# Surrogate-model predictions (not first-principles results)

ML-r²SCAN predicts that H23Ru10N30 (I4/mmm) has a cohesive energy E<sub>c</sub> of 4.03 eV atom⁻¹.
ML-r²SCAN predicts that Al<sub>9</sub>Fe<sub>2</sub>Sc<sub>3</sub> (Immm, orthorhombic) has a cohesive energy E<sub>c</sub> of 4.22 eV atom⁻¹.
ML-r²SCAN predicts that monoclinic BiAl₂Pd₈ (C2/m, monoclinic) has a cohesive energy E<sub>c</sub> of 4.37 eV atom⁻¹.
ML-r2SCAN+rVV10 predicts that KZn2ScO4 (P-3m1) has a cohesive energy E<sub>c</sub> of 4.82 eV atom⁻¹.
ML-r²SCAN predicts that Mo<sub>2</sub>InKS<sub>8</sub> (Pnma, orthorhombic) has a cohesive energy E<sub>c</sub> of 3.94 eV atom⁻¹.
ML-r2SCAN+rVV10 predicts that ZrCuO<sub>3</sub> (Immm, orthorhombic) has a cohesive energy E<sub>c</sub> of 6.20 eV atom⁻¹.
ML-r²SCAN predicts that AuAg<sub>2</sub>Mg<sub>3</sub> (P-3m1, trigonal) has a cohesive energy E<sub>c</sub> of 2.72 eV atom⁻¹.
ML-r2SCAN+rVV10 gives ReNa<sub>2</sub>Br<sub>6</sub> (R-3, rhombohedral) a cohesive energy E<sub>c</sub> of 3.18 eV atom⁻¹.
ML-r2SCAN+rVV10 gives Li3LaNp2Te6 (C2/m) a cohesive energy E<sub>c</sub> of 4.21 eV atom⁻¹.
ML-r2SCAN+rVV10 predicts that W<sub>4</sub>Sc<sub>3</sub>CoY<sub>4</sub>O<sub>24</sub> (P1, triclinic) has a cohesive energy E<sub>c</sub> of 6.98 eV atom⁻¹.
ML-r²SCAN predicts that In<sub>5</sub>Si<sub>4</sub>Te<sub>5</sub> (I-42d, tetragonal) has a cohesive energy E<sub>c</sub> of 3.18 eV atom⁻¹.
ML-r2SCAN+rVV10 gives PtFe<sub>2</sub>I<sub>2</sub> (R-3m, rhombohedral) a cohesive energy E<sub>c</sub> of 3.89 eV atom⁻¹.
ML-r²SCAN gives GaAg (P6<sub>3</sub>/mmc, hexagonal) a cohesive energy E<sub>c</sub> of 2.79 eV atom⁻¹.
ML-r²SCAN gives Ga<sub>6</sub>AuNi<sub>5</sub> (Immm, orthorhombic) a cohesive energy E<sub>c</sub> of 3.94 eV atom⁻¹.
ML-r²SCAN predicts that NbNiPtSb (F-43m) has a cohesive energy E<sub>c</sub> of 5.05 eV atom⁻¹.
ML-r2SCAN+rVV10 predicts that Tb<sub>2</sub>AgYO<sub>5</sub> (P4/mbm, tetragonal) has a cohesive energy E<sub>c</sub> of 6.57 eV atom⁻¹.
ML-r²SCAN gives Ag<sub>8</sub>BaO<sub>5</sub> (P2<sub>1</sub>/m, monoclinic) a cohesive energy E<sub>c</sub> of 3.39 eV atom⁻¹.
ML-r2SCAN+rVV10 gives tetragonal BiLaOS<sub>2</sub> a cohesive energy E<sub>c</sub> of 5.18 eV atom⁻¹.
ML-r2SCAN+rVV10 gives PaS<sub>4</sub>Br (P-1, triclinic) a cohesive energy E<sub>c</sub> of 4.55 eV atom⁻¹.
ML-r²SCAN predicts that Ga<sub>4</sub>PtRh<sub>3</sub>Ba<sub>2</sub> (P-4m2, tetragonal) has a cohesive energy E<sub>c</sub> of 4.46 eV atom⁻¹.
ML-r²SCAN predicts that RbSc2ThTe2 (P31c) has a cohesive energy E<sub>c</sub> of 4.09 eV atom⁻¹.
ML-r2SCAN+rVV10 gives Mn<sub>2</sub>EuO<sub>8</sub> (P-3m1, trigonal) a cohesive energy E<sub>c</sub> of 4.73 eV atom⁻¹.
ML-r²SCAN gives Rh<sub>5</sub>InZr<sub>2</sub>La<sub>5</sub> (P4/mbm, tetragonal) a cohesive energy E<sub>c</sub> of 5.37 eV atom⁻¹.
ML-r²SCAN gives Zn<sub>2</sub>Mo<sub>5</sub> (Pm, monoclinic) a cohesive energy E<sub>c</sub> of 4.46 eV atom⁻¹.
ML-r²SCAN gives LiTi2O2 (R-3m) a cohesive energy E<sub>c</sub> of 5.55 eV atom⁻¹.
ML-r²SCAN predicts that Ga<sub>35</sub>PaB<sub>72</sub> (Cm, monoclinic) has a cohesive energy E<sub>c</sub> of 5.17 eV atom⁻¹.
ML-r²SCAN gives Hf7Ta7FeSi8B (R3m) a cohesive energy E<sub>c</sub> of 6.90 eV atom⁻¹.
ML-r²SCAN gives Pd4Ag3Au (I41/a) a cohesive energy E<sub>c</sub> of 3.60 eV atom⁻¹.
ML-r²SCAN gives BiOsS (C222<sub>1</sub>, orthorhombic) a cohesive energy E<sub>c</sub> of 4.52 eV atom⁻¹.
ML-r2SCAN+rVV10 predicts that InIrH<sub>6</sub> (C2, monoclinic) has a cohesive energy E<sub>c</sub> of 3.10 eV atom⁻¹.
ML-r²SCAN predicts that IrRh<sub>2</sub> (I4/mmm, tetragonal) has a cohesive energy E<sub>c</sub> of 6.06 eV atom⁻¹.
ML-r²SCAN gives Ga<sub>2</sub>Hg<sub>4</sub>Ac (P4<sub>2</sub>/mnm, tetragonal) a cohesive energy E<sub>c</sub> of 2.01 eV atom⁻¹.